Surrogate-model predictions

| crystal | space group | case | method | remark | result |
|---|---|---|---|---|---|
| HfO2 | Pca21 | Ta on Hf's site next to interstitial Mn | ML-estimated HSE | - | binding energy (positive if they attract) (between neutral defects) 0.85 eV |
| theta-Al2O3 | - | Cl_i–Si_Al center | surrogate HSE | shallow levels aren't counted | transition level above valence band (+2/+1) 1.77 eV |